Provenance: each value below was estimated by a machine-learned model emulating the named method, and none was calculated or measured. Some random noise has been added.

For a system consisting of the defect in Si made by adding Ni at an interstitial site to a vacant site bordered by three C in substitutional positions, the ML-predicted HSE06 interstitial trapping energy (energy before capture minus energy after, neutral charge states throughout) is about 2.1 eV.
In the case of the Y–Mn complex (Y_Si–Mn_Si) in zinc-blende SiGe (an ordered alloy), the E_b (neutral defects, energy cost of separating the pair) from ML-predicted HSE06 is 0.8 eV.
We consider interstitial Zn trapped by a complex of one vacancy and one B on adjoining lattice sites in Ge (germanium) (remark: all defects neutral), for which the ML-predicted HSE06 stepwise interstitial binding energy is about 4.7 eV.
Evaluating the trapping energy (energy released when the neutral cluster binds one more neutral interstitial) for the defect in diamond-cubic germanium (Fd-3m) made by adding an extra Zn atom between lattice sites to a dopant-vacancy complex of composition SV with ML-predicted HSE06 gives about 4.4 eV.
Result for Fe at an interstitial site attached to a vacancy whose nearest neighbours include one Zn in diamond-cubic germanium (remark: all defects neutral), ML-predicted HSE06 level, interstitial-to-cluster binding energy: about 2.9 eV.
For reference, the ML-predicted HSE06 binding energy Eb for neutral pair from neutral constituents (positive = bound) for a Mn_{Si}-C_{i} pair in zinc-blende Si0.5Ge0.5 (alloy with ordered site occupancy) is 2.3 eV.
In the ML-predicted HSE06 description of a single Al3V defect in diamond-cubic Ge (Fd-3m) after capturing an interstitial Fe atom, the trap binding energy (last interstitial only, all species neutral, positive if trapped) is 2.1 eV.
